Output of a DFT surrogate for known or invented materials (not simulated directly)

monoclinic Sb2AsS2(20-1)/cubic ScPtSb(110) junction by ML-r²SCAN+rVV10 with HSE06 band edges => valence band lineup (Sb2AsS2 measured from ScPtSb) -0.58 eV
I4/mmm Pr2O2Te(103) on F-43m SiC(110) by ML-r²SCAN+rVV10 with HSE06 band edges (remark: 4f levels left out) => valence band lineup (Pr2O2Te measured from SiC) 0.56 eV
cubic BaF2(111)/CaFe2O4-type SrIn2O4(001) junction by ML-r²SCAN+rVV10 with HSE06 band edges => valence band lineup (BaF2 measured from SrIn2O4) -2.89 eV
orthorhombic SnS(100)/cubic Si(100) junction, coincidence cell 2 by ML-r²SCAN+rVV10 with HSE06 band edges => valence band lineup (SnS measured from Si) -0.16 eV
trirutile MgSb2O6(001)/hexagonal ZnO(10-10) junction by ML-r²SCAN+rVV10 with HSE06 band edges => valence band lineup (MgSb2O6 measured from ZnO) -0.56 eV
monoclinic Ca3V2O8(100)/tetragonal CdZnTe2(100) [zincblende (110)] junction by ML-r²SCAN+rVV10 with HSE06 band edges => valence band lineup (Ca3V2O8 measured from CdZnTe2) -3.18 eV
cubic NaBr(100)/SnSiO4(110) (I41/amd) junction by ML-r²SCAN+rVV10 with HSE06 band edges => valence band lineup (NaBr measured from SnSiO4) 1.88 eV
rhombohedral LiTaO3(11-20)/cubic InAs(110) junction, coincidence cell 2 by ML-r²SCAN+rVV10 with HSE06 band edges => valence band lineup (LiTaO3 measured from InAs) -3.67 eV
cubic SrCl2(111)/rhombohedral Bi2GeTe4(0001) junction by ML-r²SCAN+rVV10 with HSE06 band edges => valence band lineup (SrCl2 measured from Bi2GeTe4) -2.94 eV
trigonal Cs2PtC2(11-20)/α-SeO2(100) junction by ML-r²SCAN+rVV10 with HSE06 band edges => valence band lineup (Cs2PtC2 measured from SeO2) 3.83 eV
tetragonal SnO2(100)/orthorhombic SrZnO2(101) junction by ML-r²SCAN+rVV10 with HSE06 band edges => valence band lineup (SnO2 measured from SrZnO2) -2.17 eV
Pna21 BeSiN2(010) on P42/mmc GaS(110) by ML-r²SCAN+rVV10 with HSE06 band edges => valence band lineup (BeSiN2 measured from GaS) -1.89 eV
cubic C(110)/cubic CdTe(110) junction by ML-r²SCAN+rVV10 with HSE06 band edges => valence band lineup (C measured from CdTe) -0.21 eV
tetragonal SrHBr(001)/tetragonal ScVO4(101) junction by ML-r²SCAN+rVV10 with HSE06 band edges => valence band lineup (SrHBr measured from ScVO4) 0.73 eV
SiC(100) (F-43m)/orthorhombic PtGeSe(010) junction by ML-r²SCAN+rVV10 with HSE06 band edges => valence band lineup (SiC measured from PtGeSe) -1.03 eV
tetragonal BaTe2(112)/orthorhombic La2TiO5(100) junction by ML-r²SCAN+rVV10 with HSE06 band edges => valence band lineup (BaTe2 measured from La2TiO5) 3.19 eV
cubic SrSe(100)/cubic GeTe(100) junction by ML-r²SCAN+rVV10 with HSE06 band edges => valence band lineup (SrSe measured from GeTe) -1.59 eV
monoclinic BiVO4(010)/cubic AlP(100) junction by ML-r²SCAN+rVV10 with HSE06 band edges => valence band lineup (BiVO4 measured from AlP) -1.82 eV
Fm-3m CaTe(100) on Fm-3m K2Pt(110) by ML-r²SCAN+rVV10 with HSE06 band edges => valence band lineup (CaTe measured from K2Pt) 0.22 eV
cubic Sc4C3(110)/cubic ZrO2(110) junction by ML-r²SCAN+rVV10 with HSE06 band edges => valence band lineup (Sc4C3 measured from ZrO2) 3.96 eV
cubic SiGe(110)/cubic MnSe(100) junction by ML-r²SCAN+rVV10 with HSE06 band edges => valence band lineup (SiGe measured from MnSe) 0.82 eV
orthorhombic La4O4Se3(110)/rhombohedral RbLaSe2(10-14) junction by ML-r²SCAN+rVV10 with HSE06 band edges => valence band lineup (La4O4Se3 measured from RbLaSe2) 0.00 eV
hexagonal InGaO3(10-10)/hexagonal CdS(10-10) junction by ML-r²SCAN+rVV10 with HSE06 band edges => valence band lineup (InGaO3 measured from CdS) -1.09 eV
Fm-3m HfO2(111) on Fm-3m SnTe(100), fit 2 by ML-r²SCAN+rVV10 with HSE06 band edges => valence band lineup (HfO2 measured from SnTe) -3.94 eV